Machine-learning estimates, not calculations

* rutile titania, complex formed by a Re-for-Ti substitution and a Sn-for-Ti substitution: surrogate HSE (remark: shallow levels aren't counted) E(+1/0) - E$_{VBM}$ 2.92 eV
* 3C-gallium(III) phosphide, complex formed by a Hf-for-Ga substitution and a W-for-Ga substitution: ML-estimated HSE E$_{bind}$ for Hf$_\text{Ga}^{+1}$ + W$_\text{Ga}^{+2}$ ⇌ (Hf$_\text{Ga}$–W$_\text{Ga}$)$^{+3}$ (> 0 is attractive) -0.63 eV
* 2H-MoS2 (P63/mmc), Cu on Mo's site next to interstitial vanadium (V, which isn't a vacancy): estimated HSE E$_{bind}$ for Fermi level at the conduction band minimum (> 0 is attractive) 2.18 eV
* 4H-silicon carbide, complex formed by an Al-for-Si substitution and an Al-for-Si substitution: ML-predicted HSE E$_{bind}$ for neutral defects (> 0 is attractive) 0.23 eV
* orthorhombic hafnia (HfO$_{2}$) (Pca2$_{1}$, No. 29), complex formed by a B-for-Hf substitution and a P-for-O substitution: surrogate HSE E$_{bind}$ for B$_\text{Hf}^{-1}$ + P$_\text{O}^{+1}$ ⇌ (B$_\text{Hf}$–P$_\text{O}$)$^{0}$ (> 0 is attractive) 2.44 eV
* 2H-aluminum nitride, complex formed by a Mn-for-Al substitution and a Mn-for-Al substitution: estimated HSE E$_{bind}$ for Mn$_\text{Al}^{0}$ + Mn$_\text{Al}^{+1}$ ⇌ (Mn$_\text{Al}$–Mn$_\text{Al}$)$^{+1}$ (> 0 is attractive) 0.44 eV
* wurtzite zinc(II) oxide (P6$_{3}$mc, No. 186), He interstitial migration, 2+ charge state: surrogate r²SCAN migration barrier 1.05 eV
* monoclinic IGZO (InGaZnO$_{4}$) (P2/m, No. 10), complex formed by an Y-for-Ga substitution and a Zn vacancy, compositionally ordered alloy: ML-estimated HSE (remark: shallow levels aren't counted) E$_{CBM}$ - E(+1/-2) 1.72 eV
* alpha-gallium(III) nitride, complex formed by the Be interstitial and the Co interstitial: ML-estimated HSE E$_{bind}$ for Be$_\text{i}^{+2}$ + Co$_\text{i}^{+1}$ ⇌ (Be$_\text{i}$–Co$_\text{i}$)$^{+3}$ (> 0 is attractive) -0.74 eV
* beta-silicon nitride, complex formed by a C-for-Si substitution and a S-for-N substitution: surrogate HSE E$_{bind}$ for C$_\text{Si}^{-2}$ + S$_\text{N}^{+1}$ ⇌ (C$_\text{Si}$–S$_\text{N}$)$^{-1}$ (> 0 is attractive) 3.85 eV
* diamond-cubic carbon (Fd-3m, No. 227), diffusion of C-site Zn via C vacancies, neutral charge state: ML-estimated HSE migration barrier 8.72 eV
* theta-Al2O3 (C2/m), Sc on Al's site next to interstitial Na: ML-predicted HSE E$_{bind}$ for Sc$_\text{Al}^{0}$ + Na$_\text{i}^{-1}$ ⇌ (Sc$_\text{Al}$–Na$_\text{i}$)$^{-1}$ (> 0 is attractive) 0.81 eV
* β-Ga2O3 (C2/m), Al on Ga's site next to K on Ga's site: ML-predicted HSE (remark: shallow levels aren't counted) E(0/-1) - E$_{VBM}$ 1.44 eV
* zinc-blende CdTe (F-43m), Mg on Cd's site next to Re on Cd's site: ML-estimated HSE (remark: shallow levels aren't counted) E(+1/0) - E$_{VBM}$ 1.26 eV
* alpha-stannous oxide, complex formed by the Cr interstitial and the Mn interstitial: ML-predicted HSE (remark: shallow levels aren't counted) E(+3/+2) - E$_{VBM}$ 0.18 eV
* orthorhombic yttrium trifluoride (Pnma, No. 62), Ge interstitial migration, 4+ charge state: ML-r²SCAN migration barrier 2.04 eV
* rhombohedral LAO (R-3c, No. 167), complex formed by a Lu-for-La substitution and a Zn-for-Al substitution: ML-estimated HSE E$_{bind}$ for neutral defects (> 0 is attractive) 0.1 eV
* diamond-cubic germanium (Fd-3m, No. 227), diffusion of Ge-site Ba via Ge vacancies, 2- charge state: ML-r²SCAN migration barrier 1.99 eV
* zinc-blende indium(III) phosphide (F-43m, No. 216), vanadium interstitial migration, 5+ charge state: ML-estimated HSE migration barrier 2.33 eV
* antiferrodistortive STO, complex formed by a Si-for-O substitution and the vanadium interstitial: ML-predicted HSE E$_{bind}$ for neutral defects (> 0 is attractive) 1.13 eV
* α-quartz silicon dioxide (P3$_{2}$21, No. 154), complex formed by an As-for-Si substitution and the Li interstitial: surrogate HSE E$_{bind}$ for As$_\text{Si}^{0}$ + Li$_\text{i}^{+1}$ ⇌ (As$_\text{Si}$–Li$_\text{i}$)$^{+1}$ (> 0 is attractive) 0.31 eV
* Cu2O (Pn-3m), Sn migration by the interstitial mechanism, cuprite, charge +2: ML-estimated r²SCAN migration barrier 0.6 eV
* diamond cubic silicon (Fd-3m, No. 227), complex formed by Te on a lattice site and the vanadium interstitial: ML-estimated HSE (remark: shallow levels aren't counted) E(+1/0) - E$_{VBM}$ 1.05 eV
* bixbyite indium(III) oxide, complex formed by a Ge-for-In substitution and the C interstitial: ML-HSE (remark: shallow levels aren't counted) E(+5/+3) - E$_{VBM}$ 1.2 eV
* 2H-tungsten disulphide, complex formed by an As-for-W substitution and a Mg-for-W substitution: ML-HSE E$_{bind}$ for neutral defects (> 0 is attractive) 0.49 eV
* zircon-type ZrSiO$_{4}$, complex formed by a Cd-for-Zr substitution and the Ni interstitial: surrogate HSE (remark: shallow levels aren't counted) E(-1/-2) - E$_{VBM}$ 4.48 eV
* hexagonal lanthana (P-3m1, No. 164), complex formed by a Cd-for-La substitution and the H interstitial: ML-HSE E$_{bind}$ for Cd$_\text{La}^{-1}$ + H$_\text{i}^{+1}$ ⇌ (Cd$_\text{La}$–H$_\text{i}$)$^{0}$ (> 0 is attractive) 0.64 eV
* zircon-type hafnium orthosilicate, complex formed by a Ta-for-Si substitution and the Hf self-interstitial: surrogate HSE E$_{bind}$ for Ta$_\text{Si}^{-1}$ + Hf$_\text{i}^{0}$ ⇌ (Ta$_\text{Si}$–Hf$_\text{i}$)$^{-1}$ (> 0 is attractive) 2.84 eV
* ZrO2 (P42/nmc), Ar migration by the interstitial mechanism, tetragonal, charge 0: ML-predicted r²SCAN migration barrier 1.29 eV
* orthorhombic disilicon dinitride oxide (Cmc2$_{1}$, No. 36), Mn interstitial migration, 1+ charge state: ML-predicted HSE migration barrier 0.33 eV
* rutile GeO2 (P42/mnm), Na on Ge's site next to Na on Ge's site: ML-estimated HSE (remark: shallow levels aren't counted) E(+2/+1) - E$_{VBM}$ 0.18 eV
* Y2O3 (Ia-3), Cl migration by the interstitial mechanism, bixbyite, charge -1: surrogate r²SCAN migration barrier 1.69 eV